Output of a DFT surrogate for real and hypothetical materials (not calculations):

- Ca2Nb2O7 (C2/m), (010) surface, from the bulk band edges: ML-r²SCAN ionization energy 6.31 eV
- B₅₁C₄₉ glass (ρ = 2.710 g/cm³): ML-r²SCAN+rVV10 (remark: a learned potential made the glass) Young's modulus 438 GPa